orthorhombic Sr2Ta2O7 (strontium pyrotantalate) in Cmc21, F replacing O (FO), in the growth limit that most favours this defect by ML-r2SCAN with HSE06 band edges (remark: further charges may be stable) => defect formation energy of the 0 charge state for EF at the valence band edge 0.7 eV
KCdSb in P4/nmm, Cd vacancy, in the growth that favours it most by ML-r2SCAN+rVV10 with HSE06 band edges (remark: further charges may be stable) => defect formation energy of the 0 charge state for EF at the valence band edge 1.1 eV
tetragonal NaLi3SnO4 in I41/a, O interstitial (O_i), in the growth limit that most favours this defect by ML-r2SCAN with HSE06 band edges (remark: further charges may be stable) => defect formation energy of the 0 charge state for EF at the valence band edge 2.1 eV
tetragonal CdAs2 (cadmium diarsenide) in I4122, C replacing As (CAs), in the growth limit that most favours this defect by ML-r2SCAN+rVV10 with HSE06 band edges (remark: further charges may be stable) => defect formation energy of the 0 charge state for EF at the valence band edge 3.5 eV
Cd2SnSiAs4 in I-4, Se on Si's site, in the growth that favours it most by ML-r2SCAN+rVV10 with HSE06 band edges (remark: further charges may be stable) => defect formation energy of the 0 charge state for EF at the valence band edge 1.5 eV
triclinic PdSi3As2 in P1, N replacing As (NAs), in the growth limit that most favours this defect by ML-r2SCAN with HSE06 band edges (remark: further charges may be stable) => defect formation energy of the 0 charge state for EF at the valence band edge 2.3 eV
monoclinic Tl3BS3 in P21/m, B interstitial (B_i), in the growth limit that most favours this defect by ML-r2SCAN+rVV10 with HSE06 band edges (remark: further charges may be stable) => defect formation energy of the 0 charge state for EF at the valence band edge 2.7 eV
trigonal Ca5Ta4O15 in P-3m1, Ca interstitial (Ca_i), in the growth limit that most favours this defect by ML-r2SCAN with HSE06 band edges (remark: further charges may be stable) => defect formation energy of the 0 charge state for EF at the valence band edge 4.5 eV